Machine-learning estimates, not calculations

Task: estimate the ML-estimated HSE06 result for the F_i–v_C complex in 4H-SiC in P6_3mc, #186.
Answer: E_b for (v_C-F_i)^• from v_C^•• + F_i′ (positive = bound) 2.82 eV

Q: What does estimated HSE06 give for the Na_i–Al_Ga complex in zinc blende GaAs in F-43m, #216?
A: The E_b for (Al_Ga-Na_i)^• from Al_Ga^× + Na_i^• (positive = bound) is -0.02 eV.

Task: estimate the estimated HSE06 result for the Si_W–N_S complex in tungstenite (WS2) in P6_3/mmc, #194.
Answer: E_b for (N_S-Si_W)^× from N_S^× + Si_W^× (positive = bound) 0.09 eV

Q: What does ML-HSE06 give for the Zn_C–B_C complex in cubic diamond (C)?
A: The E_b for (B_C-Zn_C)^× from B_C′ + Zn_C^• (positive = bound) is 1.95 eV.

Task: estimate the ML-HSE06 result for the H_i–Te_O complex in monoclinic HfO2 in P2_1/c, #14.
Answer: E_b for (Te_O-H_i)^••••• from Te_O^•••• + H_i^• (positive = bound) -0.42 eV

Q: What does ML-estimated HSE06 give for Mn on Hf's site next to P on O's site in HfSiO4 in I41/amd?
A: The E_b for neutral defects (positive = bound) is 2.33 eV.

Task: estimate the estimated HSE06 result for the Mg_Zn–Ga_Zn complex in wurtzite ZnO.
Answer: E_b for (Ga_Zn-Mg_Zn)^• from Ga_Zn^• + Mg_Zn^× (positive = bound) -0.02 eV

Q: What does estimated HSE06 give for the H_i–F_i complex in zinc blende AlAs in F-43m, #216?
A: The E_b for (F_i-H_i)^× from F_i′ + H_i^• (positive = bound) is 1.07 eV.

Q: What does ML-estimated HSE06 give for the v_O–Na_Al complex in θ-Al2O3 in C2/m, #12?
A: The E_b for (Na_Al-v_O)^•• from Na_Al^× + v_O^•• (positive = bound) is 1.48 eV.

Q: What does estimated HSE06 give for the Nb_Ga–Li_Ga complex in zinc blende GaSb in F-43m, #216?
A: The E_b for neutral defects (positive = bound) is 0.13 eV.

Q: What does estimated HSE06 give for the Sn_Zr–C_O complex in baddeleyite (ZrO2)?
A: The E_b for (C_O-Sn_Zr)^•••••• from C_O^•••••• + Sn_Zr^× (positive = bound) is 0.07 eV.

Q: What does ML-HSE06 give for the Sc_Y–Cu_Y complex in bixbyite Y2O3?
A: The E_b for Fermi level in the middle of the gap (positive = bound) is 0.21 eV.

Q: What does ML-estimated HSE06 give for O on N's site next to Sr on Si's site in β-Si3N4 in P63/m?
A: The E_b for (O_N-Sr_Si)^•• from O_N^• + Sr_Si^• (positive = bound) is 1.19 eV.

Q: What does ML-HSE06 give for the N_i–Mo_Al complex in wurtzite AlN in P6_3mc, #186?
A: The E_b for (Mo_Al-N_i)^× from Mo_Al^• + N_i′ (positive = bound) is 2.3 eV.

Q: What does ML-estimated HSE06 give for the H_i–Si_Sr complex in tetragonal SrTiO3?
A: The E_b for Fermi level at the conduction band minimum (positive = bound) is 0.8 eV.

Q: What does ML-estimated HSE06 give for the Sr_Hf–C_O complex in hafnium zirconium oxide HfZrO4 in Pc, #7 (an ordered alloy)?
A: The E_b for neutral defects (positive = bound) is 5.07 eV.